Calculated results with some random noise added

Crystal; Space group; System; Functional; Remark; Result
bixbyite indium sesquioxide; Ia-3; C_O–Zn_In complex; approximate HSE06 hybrid DFT; the host may rearrange around C_O(+4); binding energy E_b for (C_O-Zn_In)[+3] from C_O[+4] + Zn_In[−1] (> 0 is attractive) 2.7 eV
2H-tungsten disulphide; P63/mmc; Mo_W–N_S complex; approximate HSE06 hybrid DFT; -; binding energy E_b for neutral pair from neutral constituents (> 0 is attractive) -0.22 eV
beta-Ga2O3; C2/m; C on O's site next to Zn on Ga's site; approximate HSE06 hybrid DFT; -; E(−2/−1) - E_VBM 4.06 eV
alpha-Al2O3; R-3c; C on O's site next to Hf on Al's site; approximate HSE06 hybrid DFT; -; E(−1/0) - E_VBM 5.03 eV
bixbyite yttrium(III) oxide; -; vacancy-mediated F diffusion on the O sublattice, charge state +1; approximate r2SCAN meta-GGA; -; barrier to long-range migration in three dimensions 2.04 eV
zinc-blende GaAs; F-43m; As on Ga's site next to N on As's site; approximate HSE06 hybrid DFT; at or just beyond a band edge in HSE06; E_CBM - E(0/+1) 1.81 eV
4H-carborundum; -; Cl_C–V_Si complex; approximate HSE06 hybrid DFT; v_Si can rearrange into a lower defect; binding energy E_b for (Cl_C-V_Si)[+2] from Cl_C[+3] + V_Si[−1] (> 0 is attractive) 4.19 eV
hexagonal lanthanum(III) oxide; -; Ge interstitial migration, charge state 0; approximate r2SCAN meta-GGA; The lowest form's or the saddle's largest moves, in the smaller cell and then in HSE06, add up to over 0.8 Å, so HSE06's value is less sure; migration energy barrier E_m parallel to the (0 0 1) plane 0.97 eV